# Output of a DFT surrogate (not simulated directly)

1. Ca14H13N5O5 (P-1), H vacancy: ML-r2SCAN+rVV10 with HSE06 band edges (remark: further charges may be stable) (1+/0) defect level above the top of the valence band 1.95 eV